Estimates, from a fitted model

Importantly, the ML-estimated electronic dielectric constant of Ir3Hf2I8Cl12 is 4.62.